Surrogate-model predictions

Calculations on Ta on the Ga site next to Zr on the Zn site in crystalline InGaZnO4, with Ga and Zn ordered in rows with ML-estimated HSE06 yield a binding energy of the neutral pair of -0.65 eV.

With ML-estimated HSE06, we obtain for the Sr_Zr-W_Zr pair in monoclinic ZrO2 (P21/c) a complex binding energy, Sr_Zr(0) + W_Zr(+2) + h⁺ → Sr_Zr–W_Zr(+3) of 0.42 eV.

Calculations on a nearest-neighbor pair of Zn in place of one Si atom and substitutional Nb on the Si sublattice in β-Si3N4 with ML-estimated HSE06 (remark: shallow levels aren't counted) yield a (0/-1) level measured from the valence band maximum of 0.86 eV.

With surrogate HSE06, we obtain for the Hf_Si-Mg_Si complex in 4H-SiC (remark: shallow levels aren't counted) a distance of the +1/0 level below the conduction band of 2.95 eV.

With ML-HSE06, we obtain for a N interstitial beside a Ga atom occupying a Si site in α-quartz SiO2 a reaction energy gain for Ga_Si(-1) + N_i(0) → Ga_Si–N_i(-1) of 0.18 eV.

Calculations on K on Mg's site next to Sn on Mg's site in periclase (MgO) with ML-predicted HSE06 (remark: shallow levels aren't counted) yield a E(+2/+1) − E_VBM of 0.13 eV.

With ML-HSE06, we obtain for a C interstitial paired with interstitial N in θ-Al2O3 (C2/m) a complex binding energy, C_i(+1) + N_i(+1) → C_i–N_i(+2) of 1.31 eV.

With ML-predicted HSE06, we obtain for lutetium on the hafnium site paired with selenium on the oxygen site in monoclinic HfO2 (remark: shallow levels aren't counted) a ε(+3/+1) − E_V of 1.41 eV.

Calculations on Na on Ga's site next to interstitial Mn in β-Ga2O3 (C2/m) with estimated HSE06 (remark: shallow levels aren't counted) yield a thermodynamic charge transition level (+1/0) from the valence band of 2.11 eV.

Calculations on the C_i-Mn_i complex in C (Fd-3m) with ML-estimated HSE06 yield a binding energy (positive if they attract) (C_i(-1) + Mn_i(0) → C_i–Mn_i(-1)) of 5.69 eV.

With ML-predicted HSE06, we obtain for the La_Zr-Mn_i pair in Hf0.5Zr0.5O2 in hafnia's polar orthorhombic form, with Hf and Zr in alternate (001) planes a binding energy (positive if they attract) (La_Zr(-1) + Mn_i(+2) → La_Zr–Mn_i(+1)) of 0.62 eV.

With surrogate r2SCAN, we obtain for the +1 state of Ge atom at an interstitial site in Si (Fd-3m) (diamond-cubic) a migration barrier of 0.7 eV.

With surrogate HSE06, we obtain for F at a site normally held by O adjacent to the Fe_i defect in hexagonal La2O3 (P-3m1) a binding energy (positive if they attract) (Fermi level at mid-gap) of -0.11 eV.

With ML-predicted r2SCAN, we obtain for N-site Hf with an adjacent N vacancy in WC-type TaN a long-range migration barrier of 4.74 eV.

Calculations on diffusing As interstitials carrying total charge +1 in Y2O3 (bixbyite) with ML-r2SCAN yield a migration enthalpy of 1.06 eV.

Calculations on an iron atom occupying an aluminum site paired with phosphorus substituting for nitrogen in wurtzite AlN (P63mc) with ML-estimated HSE06 yield a fixed-charge binding energy for Fe_Al(0) + P_N(0) → Fe_Al–P_N(0) of 0.46 eV.

With surrogate HSE06, we obtain for a complex of boron substituting for germanium and a Fe_i interstitial in germanium a charge-neutral pair binding energy of 0.94 eV.

With ML-HSE06, we obtain for Fe on Ga's site next to interstitial Ga in wurtzite GaN (P63mc) a binding energy of the neutral pair of 2.39 eV.

With estimated HSE06, we obtain for a V_O vacancy beside Na at a Ge site in α-quartz GeO2 (P3121) a charge-neutral pair binding energy of 4.75 eV.

With surrogate HSE06, we obtain for the C_Ca-Y_Ca complex in fluorite CaF2 (remark: shallow levels aren't counted) a -3/-4 charge-state transition energy above the VBM of 8.84 eV.

Calculations on Mg on Zn's site next to Ti on Zn's site in sphalerite ZnSe with ML-HSE06 yield a binding energy when E_F lies at the valence band's top of 0.06 eV.

With ML-predicted HSE06, we obtain for Sc substituting for W next to an empty Se lattice site in bulk 2H-WSe2 a binding energy of the pair in charge state -1 of 0.51 eV.

With surrogate HSE06, we obtain for the Nb_Mo-Co_i complex in 2H-MoS2 (P63/mmc) a binding energy at E_F = mid-gap of 0.5 eV.

With surrogate HSE06, we obtain for Cu atom at an interstitial site [-1] in zinc-blende BAs a migration barrier of 1.18 eV.

With estimated HSE06, we obtain for diffusing Au interstitials in charge state +1 in Cu2O (cuprite) a diffusion barrier of 0.38 eV.

With ML-predicted HSE06, we obtain for the Zr_Be substitutional defect paired with the Na_i defect at nearest-neighbour distance in wurtzite BeO (P63mc) a binding energy with pair and constituents neutral of 1.85 eV.

Calculations on Sb on the Zn sublattice with one Hf atom in place of a host Zn atom as its nearest neighbour in ZnTe (F-43m) with ML-HSE06 yield a binding energy (positive if they attract) (Hf_Zn(+2) + Sb_Zn(-1) → Hf_Zn–Sb_Zn(+1)) of 0.8 eV.

Calculations on a nearest-neighbor pair of the O vacancy and W at a Zr site in ZrSiO4 (I41/amd) with estimated HSE06 (remark: shallow levels aren't counted) yield a 0/-1 level relative to the VBM of 5.21 eV.

Calculations on interstitial Sn carrying total charge +2 in Si2N2O (Cmc21) (orthorhombic) with ML-predicted r2SCAN yield a migration barrier of 1.09 eV.

Calculations on Ba substituting for Si immediately neighbouring the Fe-on-Hf substitution in HfSiO4 (I41/amd) with ML-predicted HSE06 (remark: shallow levels aren't counted) yield a (+2/+1) level measured from the valence band maximum of 0.43 eV.

With ML-estimated HSE06, we obtain for B on In's site next to interstitial C in CuAu-type InGaAs2 (an ordered alloy) an energy gain upon B_In(0) + C_i(+2) → B_In–C_i(+2) of 1.01 eV.

With ML-r2SCAN, we obtain for interstitial Se diffusion in InP (F-43m) (zinc-blende, charge +2) a hopping barrier for long-range diffusion of 1.26 eV.